Estimates, from a fitted model

Chapter 3 focuses on Ti2RbGeH3O8, with an ML-estimated bulk modulus of 55 GPa.

The ML-estimated bulk modulus of V0.92Ta0.08N lies near 280 gigapascals.